Machine-learning estimates, not calculations

compound & theory & remark & interfacial cleavage energy [J/m2] \\
\hline
Ni (001) coating on SrF$_{2}$ (110) & ML-r²SCAN+rVV10 & this method failed a lab check: a work of adhesion's change between two substrates & 0.62 \\